* Mg3NF3(100) with a CrN(100) overlayer: ML-r2SCAN+rVV10 with HSE06 band edges valence offset (film less substrate) 2.24 eV
* HoZr3O8 (C2/c, No. 15): ML-r2SCAN+U bulk modulus 169 GPa
* BeSiN2(010) with a LaS(100) overlayer: ML-r2SCAN+rVV10 (remark: this method failed a lab check) work of separation 1.53 J/m²
* crystalline MoC/amorphous HfSiO4 gate stack: ML-r²SCAN (remark: a learned potential made the glass; this method failed a lab check) effective work function 4.45 eV